# Learned estimates of DFT results (not calculations)

ML-r2SCAN meta-GGA gives CaAlIn2CF5 (Cc) an energy of formation of -2.62 eV per atom.
ML-r²SCAN with HSE06 band edges predicts that ScAl3/c-BN(110) (remark: this method failed a lab check) has an electron barrier of 2.67 eV.
ML-r2SCAN meta-GGA predicts that BaAg2AlSi (Imm2) has an energy of formation of -0.26 eV per atom.
ML-r²SCAN+U predicts that MnCu3GeN4O14 (P-1) has a bulk modulus of 60 GPa.
ML-r²SCAN+rVV10 with HSE06 band edges gives tetragonal Sn(110) on a hexagonal Si3N4(10-10) substrate (remark: this method failed a lab check) an electron barrier of 3.82 eV.
ML-HSE06 hybrid DFT gives Al on Zn's site in ZnAs2O4 (P21/c) (remark: further charges may be stable) a transition level above valence band (+1/0) of 3.76 eV.
ML-r2SCAN meta-GGA predicts that a (10-12)-oriented surface of MgRh3Zn2 (P-3m1) has a surface energy of 1.85 J/m².
ML-r2SCAN meta-GGA predicts that melt-quenched amorphous Si0.65Ta0.18Al0.17Ox (remark: a learned potential made the glass) has a formation energy of -2.94 eV/atom.
ML-HSE06 + SOC gives InAs0.5625P0.4375/In0.5Al0.5As0.8125P0.1875 on GaSb(110) (remark: this method failed a lab check) a hole barrier from the first layer into the second of 0.03 eV.
ML-r²SCAN+rVV10 predicts that an orthorhombic AlInN2(010) [wurtzite (10-10)]/cubic AgCl(100) stack (remark: this method failed a lab check) has a work of separation of 1.27 J/m².
ML-HSE06 hybrid DFT gives TlGaF6 (R-3) an estimated band gap of 4.87 eV.
ML-r²SCAN with HSE06 band edges gives a zinc dopant on a lithium site in Li2MgBr4 (Cmmm) (remark: further charges may be stable) a transition level above valence band (0/-1) of 4.34 eV.
ML-r²SCAN+rVV10 gives amorphous Al33Fe30Ti20W17 oxide (remark: a learned potential made the glass) a density of 4.66 g/cm³.
ML-r2SCAN meta-GGA gives a dilute Pu solute in Rh (Fm-3m) a heat of solution from its element of -0.45 eV.
ML-HSE06 hybrid DFT gives SrBAsO5 (P3_121) (remark: without LO-TO splitting) a top optical phonon of 1132 cm⁻¹.
ML-r2SCAN meta-GGA gives ordered Sn0.8Si0.2 (P-6m2) a shear modulus of 27.9 GPa.
ML-r2SCAN meta-GGA predicts that Fe2AgPtS4 (Imm2) has an estimated band gap of 0.00 eV.
ML-r2SCAN meta-GGA gives a (211)-oriented surface of Co3Si (Pm-3n) a work function of 4.62 eV.
ML-r2SCAN meta-GGA gives a (10-13)-oriented surface of Sc6FeB8Rh (P-3m1) an adsorption energy of H by r2SCAN of -1.25 eV.
ML-r²SCAN with HSE06 band edges predicts that LaRu2 on AlN(10-10) (remark: this method failed a lab check) has an electron barrier of 2.94 eV.
ML-r²SCAN and r²SCAN+rVV10 gives Ag2ZnSiTe3Se (Cm) a static permittivity of 11.3.
ML-HSE06 on a learned potential's paths predicts that copper vacancy diffusion in chalcopyrite CuBS2 (ion charge: 1, path: the easiest) has a migration barrier of 0.78 eV.
ML-r2SCAN meta-GGA predicts that BTaO4 (C2/m) has a static permittivity of 12.5.
ML-r2SCAN meta-GGA predicts that Zn3InGaO6 (R3m) has a static permittivity of 10.1.